Estimates, from a fitted model

# ML-estimated electronic permittivity; ML-estimated tensile modulus [GPa]; ML-estimated total thermal conductivity [W/(m K)]; ML-estimated average atomic volume [Å³ per atom]
Nd3ZnGaSe7: 7.0 72 0.83 24.8
Nd2ZnO4: 4.3 151 2.83 14.39
RbNbGeO5: 3.6 116 1.66 15.22
BaFe2Sb2: 15 79 1.99 24.1
Si3Sn2B3HO14: 2.9 122 2.52 11.13
Ba2BeNAs: 7.7 62 1.64 24.2
RbSrF3: 2.0 55 2.37 20.1
Zn2CdAs2: 16 65 1.53 20.6
Tb3GaMgS7 (P63): 5.9 88 1.14 21.1
Cu2ZnPbSe4 (I-4): 10 58 2.55 23.6
Na3BSb2: 6.6 23.9 1.86 28.4
NaTaGeS5: 6.8 42.8 1.27 22.5
Dy2Ru2O7 (Fd-3m): 6.8 221 3.82 11.91
Ca2Y6P4S4O9: 5.2 120 2.18 16.37
Ag0.1125Na0.6375CoO2: 5.4 115 5.4 10.66
Ba2Cu(ClO)2: 4.4 76 2.55 20.1